These calculated values have been blurred a little, so none is exact

HfZrO4 [Pc], Mg on Hf's site next to a vacancy of O, an ordered alloy by approximate HSE06 → association energy (energy released on pairing) for E$_F$ at midgap 1.85 eV